| Formula | Method | Result |
|---|---|---|
| InxAl1−xAs (x = 0.125)/Hg0.1875Zn0.8125S0.375Se0.625 interface on a (001) GaP0.9375Sb0.0625 substrate | ML-HSE06 + spin-orbit coupling | predicted band gap Eg of In0.125Al0.875As 1.5 eV |
| AlxGa1−xSb (x = 0.6875)/Al0.4375Ga0.5625As0.0625Sb0.9375 interface on a (001) GaSb substrate | ML-HSE06 + spin-orbit coupling | predicted band gap Eg of Al0.6875Ga0.3125Sb 1.3 eV |
| InxGa1−xP (x = 0.5625)/In0.3125Al0.375Ga0.3125As0.8125P0.1875 interface on a (110) GaAs substrate | ML-HSE06 + spin-orbit coupling | predicted band gap Eg of In0.5625Ga0.4375P 1.9 eV |
| AlSb/AlP1−xSbx (x = 0.75) interface on a (110) MgS0.625Te0.375 substrate | ML-HSE06 + spin-orbit coupling | predicted band gap Eg of AlSb 1.1 eV |
| Si1−xGex (x = 0.84375)/GaAs interface on a (001) Si substrate | ML-HSE06 + spin-orbit coupling | predicted band gap Eg of Si0.15625Ge0.84375 0.6 eV |
| AlxGa1−xP (x = 0.1875)/In0.125Al0.625Ga0.25P interface on a (001) GaAs0.75P0.25 substrate | ML-HSE06 + spin-orbit coupling | predicted band gap Eg of Al0.1875Ga0.8125P 1.8 eV |
| ZnSe/HgxZn1−xS (x = 0.375) interface on a (001) In0.25Ga0.75As substrate | ML-HSE06 + spin-orbit coupling | predicted band gap Eg of ZnSe 2.2 eV |
| InxGa1−xAs (x = 0.375)/In0.1875Al0.8125As0.5Sb0.5 interface on a (110) InAs substrate | ML-HSE06 + spin-orbit coupling | predicted band gap Eg of In0.375Ga0.625As 0.23 eV |
| AlxGa1−xAs (x = 0.1875)/AlP interface on a (001) In0.1875Al0.8125As substrate | ML-HSE06 + spin-orbit coupling | predicted band gap Eg of Al0.1875Ga0.8125As 1.3 eV |
| Ge0.875Sn0.125/In0.3125Ga0.6875P on GaAs(110) | ML-HSE06 + spin-orbit coupling | predicted band gap Eg of Ge0.875Sn0.125 0.28 eV |
| GaAs1−xSbx (x = 0.75)/HgS interface on a (110) GaSb substrate | ML-HSE06 + spin-orbit coupling | predicted band gap Eg of GaAs0.25Sb0.75 0.31 eV |
| In0.1875Ga0.8125As0.0625Sb0.9375/In0.625Al0.1875Ga0.1875As0.75Sb0.25 interface on a (001) In0.375Al0.625As substrate | ML-HSE06 + spin-orbit coupling | predicted band gap Eg of In0.1875Ga0.8125As0.0625Sb0.9375 0.45 eV |
| InAs1−xPx (x = 0.4375)/CdS1−xSex (x = 0.8125) interface on a (001) ZnTe substrate | ML-HSE06 + spin-orbit coupling | predicted band gap Eg of InAs0.5625P0.4375 0.6 eV |
| Si1−xGex (x = 0.71875)/Si1−xGex (x = 0.53125) interface on a (001) Si substrate | ML-HSE06 + spin-orbit coupling | predicted band gap Eg of Si0.28125Ge0.71875 0.6 eV |
| InxAl1−xAs (x = 0.9375)/InxGa1−xSb (x = 0.375) interface on a (001) In0.375Al0.625As substrate | ML-HSE06 + spin-orbit coupling | predicted band gap Eg of In0.9375Al0.0625As 0.47 eV |
| AlAs0.125P0.875/Al0.75Ga0.25As on GaAs0.75Sb0.25(001) | ML-HSE06 + spin-orbit coupling | predicted band gap Eg of AlAs0.125P0.875 1.7 eV |
| In0.8125Ga0.1875As0.3125P0.6875/Si0.78125Ge0.21875 on InP(001) | ML-HSE06 + spin-orbit coupling | predicted band gap Eg of In0.8125Ga0.1875As0.3125P0.6875 1.1 eV |
| ZnxCd1−xSe (x = 0.5)/GaAs1−xSbx (x = 0.4375) interface on a (001) InP substrate | ML-HSE06 + spin-orbit coupling | predicted band gap Eg of Zn0.5Cd0.5Se 1.7 eV |
| In0.8125Al0.125Ga0.0625As/InAs on InAs(001) | ML-HSE06 + spin-orbit coupling | predicted band gap Eg of In0.8125Al0.125Ga0.0625As 0.47 eV |
| InxGa1−xSb (x = 0.125)/GaAs interface on a (001) AlAs substrate | ML-HSE06 + spin-orbit coupling | predicted band gap Eg of In0.125Ga0.875Sb 0.36 eV |
| InxAl1−xAs (x = 0.3125)/MgSe interface on a (001) Al0.125Ga0.875Sb substrate | ML-HSE06 + spin-orbit coupling | predicted band gap Eg of In0.3125Al0.6875As 1.2 eV |
| In0.375Ga0.625As0.75P0.25/InxAl1−xAs (x = 0.1875) interface on a (001) Si0.59Ge0.41 substrate | ML-HSE06 + spin-orbit coupling | predicted band gap Eg of In0.375Ga0.625As0.75P0.25 1.1 eV |
| In0.6875Al0.25Ga0.0625P/Si1−xGex (x = 0.1875) interface on a (110) Si substrate | ML-HSE06 + spin-orbit coupling | predicted band gap Eg of In0.6875Al0.25Ga0.0625P 1.1 eV |
| Si1−xGex (x = 0.0625)/Si1−xGex (x = 0.25) interface on a (001) Si0.75Ge0.25 substrate | ML-HSE06 + spin-orbit coupling | predicted band gap Eg of Si0.9375Ge0.0625 1.0 eV |